Surrogate-model predictions

Q: What does ML-estimated HSE give for substitutional Sc on the Si site next to substitutional La on the Si site in sinoite (Si₂N₂O) (remark: shallow levels aren't counted)?
A: The (+/0) CTL below the CBM is 5.97 eV.

Q: What does ML-predicted HSE give for As on N's site next to W on Ga's site in wurtzite GaN in P63mc (remark: shallow levels aren't counted)?
A: The (3+/2+) CTL below the CBM is 2.05 eV.

Q: What does ML-estimated HSE give for Ba on B's site next to Be on B's site in cubic BAs in F-43m (remark: shallow levels aren't counted)?
A: The (+/0) CTL below the CBM is 1.71 eV.

Task: estimate the estimated HSE result for P on Mg's site next to interstitial C in MgO in Fm-3m (remark: shallow levels aren't counted).
Answer: (0/−) CTL below the CBM 1.83 eV

Q: What does ML-predicted HSE give for Na at an interstitial site next to substitutional N on the O site in sapphire (Al₂O₃) (remark: shallow levels aren't counted)?
A: The (2+/+) CTL below the CBM is 7.14 eV.

Task: estimate the ML-HSE result for Be on Si's site next to interstitial F in α-quartz SiO2 in P3221 (remark: shallow levels aren't counted).
Answer: (−/2−) CTL below the CBM 3.4 eV

Task: estimate the ML-estimated HSE result for Co at an interstitial site next to substitutional C on the O site in monoclinic Ga₂O₃ (remark: shallow levels aren't counted).
Answer: (2+/+) CTL below the CBM 1.7 eV